Estimates for ideal, clean interfaces

ML-predicted r2SCAN+rVV10 gives I4/m Zr5Te4(110) on I4/mmm Mn2Au(001) a work of separation of 1.67 J/m².
ML-predicted r2SCAN+rVV10 gives KCl (100) covered by Ti9Se2 (010) (remark: this method failed a lab check: work of separation) a work of separation of 0.44 J/m².
ML-predicted r2SCAN+rVV10 gives I4/mcm Mo5Si3(100) on I4/mcm V5Si3(100) a work of separation of 5.28 J/m².
ML-predicted r2SCAN+rVV10 gives Pnma Cr3C2(001) on P63/mmc CuAlO2(10-10) (remark: this method failed a lab check: work of separation) a work of separation of 1.61 J/m².
ML-predicted r2SCAN+rVV10 gives Cmcm ZrSi(010) on Pnma PtGe(001) a work of separation of 2.22 J/m².
ML-predicted r2SCAN+rVV10 gives B (10-11) covered by TaGe2 (0001) (remark: this method failed a lab check: work of separation) a work of separation of 3.48 J/m².
ML-predicted r2SCAN+rVV10 gives Sc2C (0001) covered by Y4C5 (010) a work of separation of 3.02 J/m².
ML-predicted r2SCAN+rVV10 gives Cu (100) covered by hexagonal Co (10-10) a work of separation of 3.63 J/m².
ML-predicted r2SCAN+rVV10 predicts that CuAlTe2 (110) covered by Cu2ZnSiTe4 (110) has a work of separation of 0.73 J/m².
ML-predicted r2SCAN+rVV10 gives Ga2AsP (100) [zincblende (110)] covered by Cu3VS4 (110) a work of separation of 0.96 J/m².
ML-predicted r2SCAN+rVV10 predicts that Pnma Nb2C(011) on Fd-3m Ti2C(111) has a work of separation of 4.13 J/m².
ML-predicted r2SCAN+rVV10 predicts that Pm-3m KTaO3(100) on F-43m SiGe(110) has a work of separation of 0.7 J/m².
ML-predicted r2SCAN+rVV10 gives ZnTe (100) covered by Li2O (111) a work of separation of 0.51 J/m².
ML-predicted r2SCAN+rVV10 predicts that GaBO3 (10-11) covered by KErTe2 (10-14) has a work of separation of 1.02 J/m².
ML-predicted r2SCAN+rVV10 gives Bi2In4S9 (001) covered by TaB2 (0001) (remark: this method failed a lab check: work of separation) a work of separation of 2.92 J/m².
ML-predicted r2SCAN+rVV10 gives I4/mmm WSi2(001) on I4/mmm In(001) a work of separation of 1.66 J/m².